Estimates, from a fitted model

Columns: ML-estimated band gap [electronvolts]; ML-estimated Young's modulus [gigapascals]; ML-estimated formation enthalpy [eV/atom]; ML-estimated mean atomic volume [Å³]; ML-estimated Debye temperature [K]
Sr1.2MnCd0.8Ge2O7 (P-421m): 3.1 80 -2.2 14.29 351
Sm0.96Tb0.04P4HO12: 7.6 70 -2.6 12.56 413
Sr$_{2.4}$Ca$_{0.6}$As$_2$O$_8$: 5.2 100 -2.6 14.13 403
Al$_{0.4}$In$_{0.6}$Sb: 0.9 63 -0.20 31.8 235
Rb$_3$Ge$_{3.8}$B$_{0.2}$Au: 1.3 27 -0.28 32.4 168
InO$_6$PSr$_2$: 4.6 180 -2.9 12.27 493
Sn$_{0.7}$Ge$_{0.3}$O: 1.4 72 -1.5 16.91 332
K2Cd3(GeS4)2 (Aea2): 2.9 35 -0.9 25.5 212
Sr$_2$CrInTe$_5$: 0.9 45 -1.0 31.5 177
CaSb$_4$Ir: 0.35 100 -0.54 25.1 239
Sr$_{0.5}$Ba$_{0.5}$HgSnS$_4$: 2.5 43 -1.0 26.5 195
Hg$_3$PSe$_4$I: 2.2 31 -0.23 28.4 133
ZnAlSb$_{0.96}$In$_{0.04}$Te: 1.9 67 -0.42 28.6 249
Cd$_{0.07}$Ga$_{0.8}$Sb$_{0.93}$Te$_{0.2}$: 0.67 69 -0.23 29.5 233
Li$_2$O$_5$Ti$_2$: 3.8 170 -3.0 10.23 648
CrTa$_2$NO$_5$: 1.6 260 -2.5 11.17 447